formula  theory  remark  estimated optical band gap (Tauc) [eV]
amorphous Zr0.92Sr0.08O1.59N0.22  ML-r2SCAN with HSE06's shift  a learned potential made the glass; this method failed a lab check  3.92
amorphous Si0.64Al0.36O1.66N0.11  ML-r2SCAN with HSE06's shift  a learned potential made the glass; this method failed a lab check  6.26
amorphous Si4As27Se43S26 (at.%)  ML-r2SCAN with HSE06's shift  a learned potential made the glass; this method failed a lab check  1.77
amorphous Mg43Y35Mo15Hf7 oxide  ML-r2SCAN with HSE06's shift  a learned potential made the glass; this method failed a lab check  4.07
amorphous Nb2O5–SiO2–TiO2 (22.7 mol% Nb2O5, 39.3 mol% SiO2, 38 mol% TiO2)  ML-r2SCAN with HSE06's shift  a learned potential made the glass; this method failed a lab check  4.34
amorphous As28In11Se61  ML-r2SCAN with HSE06's shift  a learned potential made the glass; this method failed a lab check  1.51
amorphous Si0.5Sr0.22B0.16Al0.12O0.89N0.5  ML-r2SCAN with HSE06's shift  a learned potential made the glass; this method failed a lab check  5.13
amorphous Si87Cr8Zn5 oxide  ML-r2SCAN with HSE06's shift  a learned potential made the glass; this method failed a lab check  5.26